BaAl<sub>2</sub>(PO<sub>4</sub>)<sub>2</sub>F<sub>2</sub> in P2<sub>1</sub>2<sub>1</sub>2<sub>1</sub> was studied in ML-r2SCAN shifted to the HSE06 gap, where its constringence equals 93.

Within ML-r2SCAN shifted to the HSE06 gap, potassium tetrahydridozincate in Pnma is found to have a constringence of 26.7.

Within ML-r2SCAN+rVV10 shifted to the HSE06 gap, Cs<sub>3</sub>TaS<sub>4</sub> in Pnma is found to have a constringence of 17.4.

Li<sub>5</sub>In<sub>5</sub>Si<sub>4</sub>N<sub>12</sub> in P-4b2 was studied in ML-r2SCAN shifted to the HSE06 gap, where its constringence equals 18.3.

Within ML-r2SCAN shifted to the HSE06 gap, SrY2O4 in Fd-3m is found to have a constringence of 41.3.

BaBiAlTe4 in P21/m was studied in ML-r2SCAN+rVV10 shifted to the HSE06 gap, where its constringence equals 5.52.

K<sub>2</sub>CdBr<sub>2</sub>I<sub>2</sub> in Ama2 was studied in ML-r2SCAN+rVV10 shifted to the HSE06 gap, where its constringence equals 23.4.

Mg<sub>2</sub>Mo<sub>3</sub>O<sub>8</sub> in R3m was studied in ML-r2SCAN shifted to the HSE06 gap, where its constringence equals 9.0.

ZnCr<sub>4</sub>CoF<sub>18</sub> in Imm2 was studied in ML-r2SCAN+U shifted to the HSE06 gap, where its constringence equals 14.3.

Within ML-r2SCAN shifted to the HSE06 gap, C<sub>14</sub>H<sub>15</sub>NO<sub>2</sub>S<sub>2</sub> in P2<sub>1</sub> is found to have a constringence of 22.4.

RbAlAsH in P63mc was studied in ML-r2SCAN shifted to the HSE06 gap, where its constringence equals 9.3.

Within ML-r2SCAN+U shifted to the HSE06 gap, BaSrNi4V4O16 in I-4c2 is found to have a constringence of 23.3.

Within ML-r2SCAN shifted to the HSE06 gap, KCuZrF<sub>7</sub> in Cmcm is found to have a constringence of 74.

Within ML-r2SCAN+rVV10 shifted to the HSE06 gap, C17H15ClO in P-1 is found to have a constringence of 15.7.

BaFe<sub>2</sub>Ta<sub>2</sub>(AsO<sub>4</sub>)<sub>6</sub> in P2<sub>1</sub>/c was studied in ML-r2SCAN+U shifted to the HSE06 gap, where its constringence equals 31.2.

Fr<sub>2</sub>LiAl<sub>3</sub>F<sub>12</sub> in R-3m was studied in ML-r2SCAN shifted to the HSE06 gap, where its constringence equals 115.

Na<sub>2</sub>HgMnF<sub>8</sub> in Cmmm was studied in ML-r2SCAN+U shifted to the HSE06 gap, where its constringence equals 30.8.

rubidium dichloroiodide in R-3m was studied in ML-r2SCAN+rVV10 shifted to the HSE06 gap, where its constringence equals 17.1.

Cs<sub>3</sub>Gd<sub>2</sub>AlF<sub>12</sub> in Pnnm was studied in ML-r2SCAN shifted to the HSE06 gap, where its constringence equals 113.

C<sub>14</sub>H<sub>22</sub>Cd<sub>2</sub>Br<sub>6</sub>O<sub>12</sub> in P-1 was studied in ML-r2SCAN+rVV10 shifted to the HSE06 gap, where its constringence equals 37.3.

Within ML-r2SCAN+rVV10 shifted to the HSE06 gap, BiPSe4 in P21/c is found to have a constringence of 6.24.

KBaMn<sub>2</sub>SO<sub>9</sub> in P2<sub>1</sub>/m was studied in ML-r2SCAN+U shifted to the HSE06 gap, where its constringence equals 12.6.

thallium(III) chloride in R-3 was studied in ML-r2SCAN+rVV10 shifted to the HSE06 gap, where its constringence equals 13.4.

Within ML-r2SCAN shifted to the HSE06 gap, CaHf<sub>4</sub>MnPb<sub>2</sub>O<sub>12</sub> in Imm2 is found to have a constringence of 27.7.